Estimated by a model fitted to DFT

YIr2(110) grown on AlSb(110) was studied in surrogate r2SCAN+rVV10 (remark: this method failed a lab check: work of separation), where its ideal work of separation (W_sep) equals 2.87 J m⁻². Within surrogate r2SCAN+rVV10, Pnnm PtGe2(010) on Pa-3 MgSe2(100) (remark: this method failed a lab check: work of separation) is found to have an ideal work of separation (W_sep) of 0.74 J m⁻². Within surrogate r2SCAN+rVV10, Fm-3m Pt(100) on Pa-3 PtAs2(100) (remark: this method failed a lab check: work of separation) is found to have an ideal work of separation (W_sep) of 3.15 J m⁻². Within surrogate r2SCAN+rVV10, NbIr3(111) grown on AgBr(100) (remark: this method failed a lab check: work of separation) is found to have an ideal work of separation (W_sep) of 1.51 J m⁻². Cu(111) grown on Ni3Ge(100) was studied in surrogate r2SCAN+rVV10, where its ideal work of separation (W_sep) equals 4.26 J m⁻². Within surrogate r2SCAN+rVV10, NbGa3(001) grown on ScSi(010) is found to have an ideal work of separation (W_sep) of 2.31 J m⁻². Within surrogate r2SCAN+rVV10, Pnma HfSi(001) on I-42d ZnCN2(110) (remark: this method failed a lab check: work of separation) is found to have an ideal work of separation (W_sep) of 1.13 J m⁻². Pt2Ge3(100) grown on MgAl2C2(10-11) was studied in surrogate r2SCAN+rVV10 (remark: this method failed a lab check: work of separation), where its ideal work of separation (W_sep) equals 2.14 J m⁻².